{"compound": "tetragonal BiPt₂Np₂", "space_group": "P4/mbm", "method": "ML-r²SCAN", "plasma energy [eV]": 2.45}
{"compound": "orthorhombic Au₂RhMn₅O", "space_group": "Cmc2₁", "method": "ML-r²SCAN", "plasma energy [eV]": 2.35}
{"compound": "tetragonal BeTb₂Ge₂", "space_group": "P4/mbm", "method": "ML-r²SCAN", "plasma energy [eV]": 2.86}
{"compound": "tetragonal AlPt₄Ni₃", "space_group": "I4/mmm", "method": "ML-r²SCAN", "plasma energy [eV]": 4.59}